Surrogate-model predictions

crystal	functional	remark	interface separation energy [J/m2]
hafnium oxide (10-1) (P2$_1$/c) with a LiPb(10-11) (R-3m) overlayer	ML-predicted r²SCAN+rVV10	this method failed a lab check: work of separation	1.47